K3Sc3PaS8 (space group R-3m), single K ↔ Sc site swap, charge: 0 | ML-r2SCAN | energy required to interchange two atoms on nearby lattice sites: 2.0 eV
amorphous HfO2 covered by RhSb | ML-r2SCAN (remark: a learned potential made the glass) | unrelaxed work of separation: 0.2 J m⁻²
Bi6HfO8(PO4)2 (space group C2) | ML-r2SCAN | shear modulus: 37 GPa
Pt2Al3Si (space group Cmc2_1) | ML-r2SCAN | plasma energy ħω_p: 5.1 eV
La4IrPtSe2 (space group Pmm2) | ML-r2SCAN | ΔE_f: -1.6 eV per atom
Mn4Co2SiGe (space group P-3) | ML-r2SCAN, quasi-harmonic to first order | direction-averaged linear expansion coefficient α_L(300 K) computed with the r2SCAN functional: 14 ppm/K
amorphous Si65Cu21Nb14 oxide | ML-r2SCAN+rVV10 (remark: a learned potential made the glass) | ΔE_form: -2.7 eV per atom
Ca3YPd8 (space group Ama2) | ML-r2SCAN | plasma energy ħω_p: 3.3 eV
AlGaAs (Al content 18.75%)–AlGaSb (Al content 43.75%) heterointerface on a (001) In0.875Ga0.125Sb substrate | ML-HSE06 with spin–orbit coupling (remark: this method failed a lab check) | ΔE_v (Al0.1875Ga0.8125As relative to Al0.4375Ga0.5625Sb): 0.0 eV
InGaP (In content 18.75%)–GaAs heterointerface on a (001) GaAs substrate | ML-HSE06 with spin–orbit coupling (remark: this method failed a lab check) | ΔE_v (In0.1875Ga0.8125P relative to GaAs): -0.4 eV
4H-SiC(000-1)/MoNi3 interface | ML-r2SCAN | interface energy per unit area: 1.4 J m⁻²
Mg4Be12ZnCu3O20 (space group P4_2/mmc), absolute temperature 300 K | ML-r2SCAN+U | k_L (no isotope scattering): 34 W m⁻¹ K⁻¹
KB4C2N3 (space group Amm2) | ML-r2SCAN+rVV10, without spin-orbit coupling, averaged at 300 K, over all directions | avg. m_h*: 0.6 mₑ
FrAtBr2 (space group R-3m) | ML-r2SCAN+rVV10 | average electron effective mass: 0.8 mₑ
Ba4As2O(001)/RaF2(110) heterointerface | ML-r2SCAN+rVV10 with HSE06 band edges | ΔE_v (Ba4As2O relative to RaF2): 5.8 eV
amorphous As12Ag5Se83 | ML-r2SCAN+rVV10 (remark: a learned potential made the glass) | modulus of elasticity: 15 GPa
NaBeB3O6 (space group C222_1) | ML-r2SCAN | ΔE_f: -2.6 eV per atom
amorphous Ge35Sb19Se42S4 | ML-r2SCAN+rVV10 (remark: a learned potential made the glass) | ΔE_form: -0.1 eV per atom
Cr2Rh2C (space group R-3m) | ML-PBEsol | ΔE_f: -0.1 eV per atom
CsBrF6 (space group R-3) | ML-r2SCAN | average electron effective mass: 8 mₑ
IrO2(110)–single-layer phosphorene interface | ML-r2SCAN+rVV10 | unrelaxed work of separation W_sep: 2.6 J m⁻²
TlSe (space group I4/mcm), (112) surface | ML-r2SCAN+rVV10 | specific surface energy: 0.4 J m⁻²
Ba2GeS4 (space group Pnma), (1 0 2) face | ML-r2SCAN | ionisation energy: 4.8 eV
Ta3Al4CO15 (space group P-1), F_O center | an ML model of the study of a defect (r2SCAN, against HSE06's band edges) (remark: further charges may be stable) | ΔE_f of the defect at midgap under optimal growth conditions for its formation: 0.6 eV
Cs6Mn5CS2F20 (space group P-1) | ML-HSE06 | electronic dielectric constant: 2.3
Sr6PdAu2 (space group Pnnm) | ML-r2SCAN | bulk resistivity at room temperature: 45 uOhm cm
amorphous Al2O3 covered by Zr3Au | ML-r2SCAN (remark: a learned potential made the glass) | unrelaxed work of separation: 2.9 J m⁻²
Rh5Cr (space group P-62m), (0001) surface | ML-RPBE | adsorption energy of atomic carbon at the GGA-RPBE level: 1.3 eV
CdAlPSe (space group R3m), Si on Al's site | ML-DD-RSH-CAM (remark: further charges may be stable) | (+1/0) charge transition level above the VBM: 2.6 eV
HfNi2Si2 on F-terminated diamond(110) | ML-r2SCAN with HSE06 band edges (remark: this method failed a lab check) | Schottky barrier Φ_n: 0.7 eV
Ca2Zn2CdGa4S11 (space group P2_1), zinc vacancy hopping, ion charge: 3, path: the easiest | ML-HSE06 on a learned potential's paths | migration energy: 1.0 eV
ordered Ba0.75Sr0.25S (space group P4/mmm), absolute temperature 300 K | ML-r2SCAN+rVV10 | k_L (no isotope scattering): 5 W m⁻¹ K⁻¹